Output of a DFT surrogate for possibly hypothetical materials (not calculations)

TiO2 in Pa-3, (221) surface / ML-DFT (r2SCAN) / surface energy 0.9 J/m²
molybdenum monoboride (MoB) in P-6m2, (0001)-oriented surface / ML-DFT (r2SCAN) / surface energy 3.2 J/m²
Tb4GaSbS9 in Aea2, (010) surface / ML-DFT (r2SCAN) / surface energy 0.6 J/m²
Ag4In2Hf3CaS12(110) slab in I-4m2 / ML-r2SCAN+rVV10 / surface energy 0.6 J/m²
NiLa2GeO6(012) slab in P2_1/c / ML-r2SCAN+U / surface energy 1.3 J/m²
Pt2PdP6(11-2) slab in P2_1/c / ML-r2SCAN+rVV10 / surface energy 1.8 J/m²
CaO2 in Pna21, (100) surface / ML-DFT (r2SCAN) / surface energy 0.9 J/m²
Al2Zn3La(100) slab in Cmcm / ML-r2SCAN+rVV10 / surface energy 1.2 J/m²
NaSi3Ge in P4/mmm, (001) surface / ML-DFT (r2SCAN) / surface energy 0.4 J/m²
Nb5ZrC4(115) slab in C2/m / ML-DFT (r2SCAN) / surface energy 2.2 J/m²
PdIrC(010) slab in Fdd2 / ML-DFT (r2SCAN) / surface energy 1.8 J/m²
CuNb5(102) slab in P4/mmm / ML-DFT-PBEsol / surface energy 2.4 J/m²
SnHfCuO5(012) slab in P2_12_12_1 / ML-DFT (r2SCAN) / surface energy 1.3 J/m²
UFe4GeC2 in C2, (001) surface / ML-DFT (r2SCAN) / surface energy 1.7 J/m²
RbFeO2 in P31c, (11-20) surface / ML-DFT (r2SCAN) / surface energy 0.7 J/m²
Ac2BeFe2O7 in P-421m, (201) surface / ML-DFT (r2SCAN) / surface energy 1.1 J/m²
Bi2Ti5O4 in I4/mmm, (110) surface / ML-DFT (r2SCAN) / surface energy 0.6 J/m²
TiVB3 in Cmcm, (131) surface / ML-DFT-PBEsol / surface energy 3.5 J/m²
K2ZrN6H12(11-20) slab in R-3c / ML-DFT (r2SCAN) / surface energy 0.2 J/m²
La4AsS2(150) slab in Cmcm / ML-DFT (r2SCAN) / surface energy 0.8 J/m²
Ga2Pt3Si4(101) slab in Imm2 / ML-DFT (r2SCAN) / surface energy 1.0 J/m²
CrMo2V2(010) slab in Cmcm / ML-DFT (r2SCAN) / surface energy 2.8 J/m²
InLiSeS(01-12) slab in P3m1 / ML-r2SCAN+rVV10 / surface energy 0.5 J/m²
POF(110) slab in Pnma / ML-r2SCAN+rVV10 / surface energy 0.1 J/m²
V2MnAgO7(130) slab in C2 / ML-DFT (r2SCAN) / surface energy 0.6 J/m²
NiVUNaO7(010) slab in Cmcm / ML-DFT (r2SCAN) / surface energy 0.5 J/m²
Sr2LiC3F(01-12) slab in P-3m1 / ML-DFT (r2SCAN) / surface energy 0.6 J/m²
TlTi6Sb(111) slab in Pm-3 / ML-DFT (r2SCAN) / surface energy 1.7 J/m²
MnCuBi in P4/nmm, (001) surface / ML-DFT-PBEsol / surface energy 0.4 J/m²
Na3Ta3Tl5I14 in Pmmn, (100) surface / ML-r2SCAN+rVV10 / surface energy 0.2 J/m²
BiSiLuO5(10-10) slab in P3_1 / ML-DFT (r2SCAN) / surface energy 0.9 J/m²
ZnCd3Sn4As8 in P1, (010) surface / ML-DFT (r2SCAN) / surface energy 0.6 J/m²